According to ML-r2SCAN+rVV10, Cu(CO)(HSO4) (P21/c) has a hole mass of 9.1 m_e. According to ML-r2SCAN meta-GGA, Ba2InO3Cl (P4/nmm) has a hole mass of 0.95 m_e. At the ML-r2SCAN meta-GGA level, Ba4GdSbO8 (Cmmm) shows a hole mass of 3.14 m_e. At the ML-r2SCAN+U level, Sr2NpTa3Co2O16 (R-3m) shows a hole mass of 3.20 m_e. According to ML-r2SCAN+U, ThMn2Ge4O12 (P4/nbm) has a hole mass of 14.3 m_e. According to ML-r2SCAN meta-GGA, KCaRhH6 (F-43m) has a hole mass of 23.5 m_e. At the ML-r2SCAN meta-GGA level, CsCaZrF7 (Cmcm) shows a hole mass of 16.0 m_e. According to ML-r2SCAN+rVV10, C11H18O4 (P4/mmm) has a hole mass of 7.0 m_e. According to ML-r2SCAN meta-GGA, Rb3Cr2H9 (P-3m1) has a hole mass of 48 m_e. At the ML-r2SCAN+U level, CrS2 (P21/c) shows a hole mass of 1.56 m_e. According to ML-r2SCAN+U, BaIn2Nb2O9 (Fmm2) has a hole mass of 3.3 m_e. At the ML-r2SCAN+rVV10 level, HgInUCl6 (P-31c) shows a hole mass of 2.19 m_e.